Estimates for ideal, clean interfaces

magnesium(0001)/lead(II) oxide (001) interface by ML-r2SCAN+rVV10 (remark: this method failed a lab check: a work of adhesion's change between two substrates) → work of separation 0.32 J m⁻²
cubic YPt₂(100) grown on hexagonal gallium nitride (11-20) by ML-r2SCAN+rVV10 (remark: this method failed a lab check: work of separation) → work of separation 2.49 J m⁻²
cubic palladium(100) grown on rhombohedral RbHoS₂(0001) by ML-r2SCAN+rVV10 (remark: this method failed a lab check: work of separation) → work of separation 0.44 J m⁻²
hexagonal palladium silicide (10-10) grown on orthorhombic zirconium monosilicide (001) by ML-r2SCAN+rVV10 → work of separation 3.19 J m⁻²
silver(001)/tin dioxide (100) interface by ML-r2SCAN+rVV10 (remark: this method failed a lab check: a work of adhesion's change between two substrates) → work of separation 0.99 J m⁻²
cubic CuAu₃(110) grown on cubic PtIn₂(111) by ML-r2SCAN+rVV10 → work of separation 2.2 J m⁻²
orthorhombic titanium monosilicide (110) grown on cubic potassium hydride (100) by ML-r2SCAN+rVV10 (remark: this method failed a lab check: work of separation) → work of separation 0.95 J m⁻²